According to ML-r²SCAN+rVV10, cubic AlIn₇P₈ (F4̄3m, cubic) (temperature: 300 K) has a four phonon percent of heat carrying phonons scattering of 17.9.
According to ML-r²SCAN+rVV10, orthorhombic K₂P₂S₆ (Immm, orthorhombic) (temperature: 300 K) has a four phonon percent of heat carrying phonons scattering of 23.9.
According to ML-r²SCAN, Na2Ca(CO3)2 (R-3m) (at 300 K) has a four phonon percent of heat carrying phonons scattering of 42.8.
At the ML-r²SCAN+U level, cubic Fe₄MnMgO₈ (F4̄3m, cubic) (temperature: 300 K) shows a four phonon percent of heat carrying phonons scattering of 4.04.
According to ML-r²SCAN, CaMgF4 (P4/nbm) (at 300 K) has a four phonon percent of heat carrying phonons scattering of 10.8.
According to ML-r²SCAN+rVV10, hexagonal Ba₄OBr₆ (P6₃mc, hexagonal) (temperature: 300 K) has a four phonon percent of heat carrying phonons scattering of 10.6.
At the ML-r²SCAN+rVV10 level, orthorhombic Li₂NaP₃S₉ (Immm, orthorhombic) (temperature: 300 K) shows a four phonon percent of heat carrying phonons scattering of 18.9.
At the ML-r²SCAN+U level, monoclinic CrKGe₂O₆ (C2/c, monoclinic) (temperature: 300 K) shows a four phonon percent of heat carrying phonons scattering of 9.3.
At the ML-r²SCAN level, triclinic IrCuF₆ (P1̄, triclinic) (temperature: 300 K) shows a four phonon percent of heat carrying phonons scattering of 10.2.
According to ML-r²SCAN, BaP2O6 (C2/c) (at 300 K) has a four phonon percent of heat carrying phonons scattering of 14.5.
According to ML-r²SCAN+rVV10, CdHF (P4/nmm) (at 300 K) has a four phonon percent of heat carrying phonons scattering of 16.6.
According to ML-r²SCAN, rhombohedral InSc₃O₆ (R3, rhombohedral) (temperature: 300 K) has a four phonon percent of heat carrying phonons scattering of 2.65.
According to ML-r²SCAN+rVV10, Zn5SnS6 (C2/m) (at 300 K) has a four phonon percent of heat carrying phonons scattering of 18.8.
According to ML-r²SCAN, tetragonal CuK₂Ag₄Si₂O₈ (P4₂/mnm, tetragonal) (temperature: 300 K) has a four phonon percent of heat carrying phonons scattering of 23.1.
At the ML-r²SCAN+rVV10 level, monoclinic In₂CaBa₂P₄ (C2/m, monoclinic) (temperature: 300 K) shows a four phonon percent of heat carrying phonons scattering of 7.9.
According to ML-r²SCAN+U, Ag2MgMnO4 (C2/c) (at 300 K) has a four phonon percent of heat carrying phonons scattering of 12.9.